# Machine-learning estimates for possibly hypothetical materials (not simulated directly)

Q: What does ML-HSE06 hybrid DFT give for CaB2H6Cl2 (No. 74)?
A: The estimated E_gap is 6.71 eV.

Q: What does ML-HSE06 hybrid DFT give for Cu5AlZr4Sr3BaO16 (No. 107)?
A: The estimated E_gap is 2.82 eV.

Q: What does ML-HSE06 hybrid DFT give for GaLa6O12 (No. 148)?
A: The estimated E_gap is 0.00 eV.

Task: estimate the ML model of an optimally tuned hybrid result for GaBiBaO4 (No. 94).
Answer: estimated E_gap 4.78 eV